Learned estimates of DFT results for possibly hypothetical materials:

HfCu2Te2Se (C2/m, no. 12), Mn dopant on a Cu site (MnCu) by ML-r2SCAN with HSE06 band edges (remark: further charges may be stable) → Ec − ε(1+/0) 0.22 eV
CuYOSe (P4/nmm, no. 129), Ti dopant on an Y site (TiY) by ML-r2SCAN with HSE06 band edges (remark: further charges may be stable) → Ec − ε(1+/0) 1.28 eV
GeSe (Pnma, no. 62), Al dopant on a Ge site (AlGe) by ML-DD-RSH-CAM (remark: further charges may be stable) → Ec − ε(1+/0) 0.82 eV
HfBa3F10 (Cmcm, no. 63), S dopant on a F site (SF) by ML-r2SCAN with HSE06 band edges (remark: further charges may be stable) → Ec − ε(1+/0) 5.25 eV
Ga2InAs3 (Cc, no. 9), As antisite on the Ga site (AsGa) by ML-r2SCAN+rVV10 with HSE06 band edges (remark: further charges may be stable) → Ec − ε(1+/0) 0.22 eV
AlInZn3Se6 (R3, no. 146), In antisite on the Al site (InAl) by ML-DD-RSH-CAM (remark: further charges may be stable) → Ec − ε(1+/0) 2.48 eV
Sn2BeMgP4 (I-4, no. 82), Sb dopant on a Sn site (SbSn) by ML-HSE06 (remark: further charges may be stable) → Ec − ε(1+/0) 0.40 eV
MoSr3O6 (R-3, no. 148), Mo antisite on the Sr site (MoSr) by ML-r2SCAN with HSE06 band edges (remark: further charges may be stable) → Ec − ε(1+/0) 0.41 eV
AgBS2 (I-42d, no. 122), S antisite on the B site (SB) by ML-r2SCAN with HSE06 band edges (remark: further charges may be stable) → Ec − ε(1+/0) 2.40 eV
La3AgGeS7 (P63), Ag vacancy by ML-HSE06 (remark: further charges may be stable) → Ec − ε(1+/0) 2.30 eV
InP (P6_3mc, no. 186), Se dopant on a P site (SeP) by ML-r2SCAN+rVV10 with HSE06 band edges (remark: further charges may be stable) → Ec − ε(1+/0) 0.00 eV
NbAg3O2S2 (Cmm2, no. 35), Cr dopant on a Nb site (CrNb) by ML-HSE06 (remark: further charges may be stable) → Ec − ε(1+/0) 2.05 eV
ZnSnP2 (I-42d), Cr on Zn's site by ML-HSE06 (remark: further charges may be stable) → Ec − ε(1+/0) 1.33 eV
CdTe (F-43m, no. 216), Br dopant on a Te site (BrTe) by ML-HSE06 (remark: further charges may be stable) → Ec − ε(1+/0) 0.00 eV
gamma-Mg2GeO4, N dopant on an O site (NO) by ML-r2SCAN with HSE06 band edges (remark: further charges may be stable) → Ec − ε(1+/0) 3.57 eV
CdGaON (Pca21), Si on Ga's site by ML-HSE06 (remark: further charges may be stable) → Ec − ε(1+/0) 0.01 eV